## ZnNiF4 (P-1, #2)
ML-r2SCAN+U results
m_e*: 0.52 m₀

## NiPd5Au4 (001) surface (P4/mmm, #123)
ML-r²SCAN results
E_vac − E_F: 5.22 eV

## hexagonal Pr (0001) deposited on CdSb-type ZnAs (001)
ML-r2SCAN+rVV10 with HSE06 band edges results
remark: this method failed a lab check; 4f levels left out
n-type barrier height: 0.58 eV

## Sc3Fe7Co2 (R-3m, #166)
ML-r2SCANh results
formation energy from the elements: -0.16 eV per atom

## orthorhombic Sr3Sn2O7 (100)/tetragonal CuGaSe2 (101), lattice match 2
ML-r2SCAN+rVV10 results
remark: this method failed a lab check
ideal work of separation (W_sep): 0.61 J/m²

## Na4AsO4(OH) (Pnma)
ML-HSE results
estimated energy band gap: 5.39 eV

## BaMg2Pd (Cmcm), (130) surface
ML-r²SCAN results
E_vac − E_F: 2.91 eV

## Pd6Ga2O9 (P2/m, #10)
ML-r²SCAN results
estimated energy band gap: 0.00 eV

## Co3NiRu2Se8 (Cmmm, #65)
ML-HSE results
estimated energy band gap: 0.00 eV

## K2Ni2Si2O7 (C2/m, #12)
ML-r2SCAN+U results
formation energy from the elements: -2.31 eV per atom

## Mg5P3 (I4/mcm), (101) surface
ML-RPBE results
RPBE-calculated hydrogen adsorption energy ΔE_H*: -0.48 eV

## MgSc4Al6O16 (C2/m, #12), Mg interstitial (Mg_i), at the defect's most favorable μ limit
ML-r2SCAN with HSE06 band edges results
remark: further charges may be stable
formation energy with the Fermi level at midgap: -1.65 eV